Surrogate-model predictions

surrogate HSE06 predicts that the (In$_\text{Mg}$–Sn$_\text{Mg}$) defect complex in magnesium oxide (remark: shallow levels aren't counted) has a transition level above valence band (-1/-2) of 6.48 eV.
estimated HSE06 gives the (Ba$_\text{Hf}$–C$_\text{Hf}$) defect complex in polar orthorhombic hafnium oxide (Pca2$_{1}$) (remark: shallow levels aren't counted) a transition level above valence band (-4/-6) of 5.42 eV.
ML-estimated HSE06 gives the (Ta$_\text{La}$–V$_\text{O}$) defect complex in hexagonal lanthanum oxide (remark: shallow levels aren't counted) a transition level above valence band (-1/-2) of 4.81 eV.
estimated HSE06 predicts that the (Cd$_\text{C}$–C$_\text{i}$) defect complex in carbon (Fd$\bar{3}$m) (remark: shallow levels aren't counted) has a transition level above valence band (+2/+1) of 1.26 eV.
surrogate HSE06 gives the (S$_\text{N}$–V$_\text{Si}$) defect complex in β-silicon nitride (P6$_{3}$/m) (remark: shallow levels aren't counted) a transition level above valence band (-1/-2) of 2.87 eV.
estimated HSE06 predicts that Ge on Ga's site next to Mn on Ga's site in wurtzite GaN (P63mc) (remark: shallow levels aren't counted) has a transition level above valence band (+2/+1) of 0.41 eV.
ML-estimated HSE06 gives the (Cl$_\text{O}$–Nb$_\text{Be}$) defect complex in wurtzite beryllium oxide (remark: shallow levels aren't counted) a transition level above valence band (+3/+2) of 2.87 eV.
surrogate HSE06 predicts that the (V$_\text{O}$–K$_\text{i}$) defect complex in hexagonal germanium dioxide (remark: shallow levels aren't counted) has a transition level above valence band (+1/-1) of 4.7 eV.
estimated HSE06 predicts that the (Li$_\text{Ga}$–Ni$_\text{i}$) defect complex in β-gallium oxide (C2/m) (remark: shallow levels aren't counted) has a transition level above valence band (+2/+1) of 0.6 eV.
ML-predicted HSE06 gives a defect pair of a fluorine-on-oxygen substitution and a vanadium interstitial defect in rhombohedral lanthanum aluminate (remark: shallow levels aren't counted) a transition level above valence band (+1/0) of 4.77 eV.
ML-predicted HSE06 predicts that P on Si's site next to interstitial Co in diamond cubic Si (Fd-3m) (remark: shallow levels aren't counted) has a transition level above valence band (+2/+1) of 0.6 eV.
surrogate HSE06 gives the (N$_\text{S}$–Co$_\text{i}$) defect complex in sphalerite (zinc sulfide) (remark: shallow levels aren't counted) a transition level above valence band (+1/0) of 1.25 eV.
ML-estimated HSE06 gives the (La$_\text{Ga}$–Cl$_\text{i}$) defect complex in gallium arsenide (remark: shallow levels aren't counted) a transition level above valence band (+1/-1) of 0.72 eV.
estimated HSE06 gives the (Sn$_\text{Al}$–H$_\text{i}$) defect complex in alpha-alumina (R$\bar{3}$c) (remark: shallow levels aren't counted) a transition level above valence band (0/-1) of 6.48 eV.
ML-estimated HSE06 gives O on N's site next to Sr on B's site in BN (F-43m) (remark: shallow levels aren't counted) a transition level above valence band (+2/+1) of 0.07 eV.
ML-estimated HSE06 gives the (Sn$_\text{C}$–V$_\text{Si}$) defect complex in 3C-silicon carbide (F$\bar{4}$3m) (remark: shallow levels aren't counted) a transition level above valence band (+2/+1) of 0.41 eV.
estimated HSE06 gives Cu on Zr's site next to Hf on Zr's site in monoclinic ZrO2 (P21/c) (remark: shallow levels aren't counted) a transition level above valence band (+2/+1) of 0.21 eV.
ML-predicted HSE06 gives the (Ga$_\text{Si}$–Se$_\text{O}$) defect complex in quartz (silica) (P3$_{2}$21) (remark: shallow levels aren't counted) a transition level above valence band (+1/0) of 2.25 eV.
ML-predicted HSE06 predicts that the (Ag$_\text{Ti}$–Cu$_\text{Sr}$) defect complex in tetragonal strontium titanate (I4/mcm) (remark: shallow levels aren't counted) has a transition level above valence band (0/-1) of 0.81 eV.
surrogate HSE06 predicts that the (As$_\text{Sn}$–V$_\text{O}$) defect complex in alpha-tin monoxide (P4/nmm) (remark: shallow levels aren't counted) has a transition level above valence band (+1/-1) of 0.54 eV.
surrogate HSE06 gives the (V$_\text{In}$–O$_\text{i}$) defect complex in bixbyite indium oxide (Ia$\bar{3}$) (remark: shallow levels aren't counted) a transition level above valence band (-1/-3) of 2.53 eV.
ML-HSE06 gives the (Se$_\text{O}$–V$_\text{Ti}$) defect complex in anatase (titanium dioxide) (remark: shallow levels aren't counted) a transition level above valence band (+4/+2) of 1.88 eV.
ML-predicted HSE06 gives the (Zn$_\text{Al}$–Ni$_\text{i}$) defect complex in aluminum nitride (remark: shallow levels aren't counted) a transition level above valence band (+1/0) of 1.84 eV.
ML-HSE06 gives the (Be$_\text{Ce}$–Ti$_\text{Ce}$) defect complex in fluorite ceria (remark: shallow levels aren't counted) a transition level above valence band (+3/+2) of 0.51 eV.
surrogate HSE06 predicts that Hf on Zn's site next to Ti on Zn's site in ZnTe (F-43m) (remark: shallow levels aren't counted) has a transition level above valence band (+3/+2) of 0.16 eV.
ML-predicted HSE06 predicts that the (Si$_\text{Hf}$–Ta$_\text{Zr}$) defect complex in ordered Hf$_{0.5}$Zr$_{0.5}$O$_{2}$ (Pc) (ordered arrangement of the alloy atoms) (remark: shallow levels aren't counted) has a transition level above valence band (+1/-1) of 4.78 eV.
estimated HSE06 gives the (B$_\text{Ge}$–F$_\text{i}$) defect complex in germanium (remark: shallow levels aren't counted) a transition level above valence band (0/-2) of 0.58 eV.